Machine-learning estimates, not calculations

| formula | theory | remark | result |
|---|---|---|---|
| Pm-3m SmRh(110) on P3221 SiO2(10-10) | ML-r²SCAN+rVV10 | this method failed a lab check: work of separation | work of separation per unit area 3.16 J/m^2 |
| Im-3m Nb(110) on Fm-3m Li2Te(111) | ML-r²SCAN+rVV10 | this method failed a lab check: work of separation | work of separation per unit area 0.88 J/m^2 |
| HfSiS(001) [P4/nmm] grown on MnPd(001) [P4/mmm] | ML-r²SCAN+rVV10 | - | work of separation per unit area 1.63 J/m^2 |
| LaH$_2$(110) [Fm$\bar{3}$m] grown on InSb(110) [F$\bar{4}$3m] | ML-r²SCAN+rVV10 | this method failed a lab check: work of separation | work of separation per unit area 1.05 J/m^2 |
| Cmcm Y3Ge4(001) on Cmc21 ZrGeTe4(010) | ML-r²SCAN+rVV10 | this method failed a lab check: work of separation | work of separation per unit area 1.07 J/m^2 |
| TiAl(101) on BeO(10−10) (wurtzite structure) | ML-r²SCAN+rVV10 | this method failed a lab check: a work of adhesion's change between two substrates | interface separation energy 0.72 J/m^2 |
| InN(11$\bar{2}$0) [P6$_3$mc] grown on BaGeO$_3$(001) [P2$_1$2$_1$2$_1$] | ML-r²SCAN+rVV10 | - | work of separation per unit area 0.79 J/m^2 |
| BaPdS$_2$(010) [Cmcm] grown on BaCu$_2$O$_2$(100) [I4$_1$/amd] | ML-r²SCAN+rVV10 | - | work of separation per unit area 0.95 J/m^2 |